Neural-network predictions for possibly hypothetical materials (not simulated directly):

When the (112̄3) facet of hexagonal La₃Eu₆In₃C₂N (space group P6̄m2) is calculated with ML-DFT (r2SCAN), the E_vac − EF is 2.69 eV.

When Na3TlF6 (space group Pna21) is calculated with ML-hybrid DFT (HSE06), the high-frequency dielectric constant is 2.09.

When amorphous Se₃₉Ge₂₉S₂₈Sn₄ is calculated with ML-r2SCAN+rVV10 (remark: a learned potential made the glass), the Young's modulus E is 16.6 GPa.

We ran ML-r2SCAN with hybrid band edges on amorphous Ge₀.₄Zr₀.₆O₂/MoTe₂ monolayer (remark: a learned potential made the glass; this method failed a lab check) and found that its conduction band offset (Zr₀.₆Ge₀.₄O₂ relative to MoTe₂) is 1.05 eV.

We ran ML-r2SCAN+rVV10 on monoclinic LiSnTe₂O₅ (space group C2) and found that its predicted E_gap is 0.28 eV.

We ran ML-r2SCAN+rVV10 on BaSrPo4B4O16 (space group P-1) and found that its predicted E_gap is 3.37 eV.

When the NbSe₂/HfS₂ monolayer contact is calculated with ML-r2SCAN+rVV10, the unrelaxed work of adhesion is 0.26 J/m^2.

When amorphous Te₄₃Se₃₃Ge₂₄ is calculated with ML-r2SCAN with HSE06's shift (remark: a learned potential made the glass; this method failed a lab check), the predicted Tauc band gap is 0.93 eV.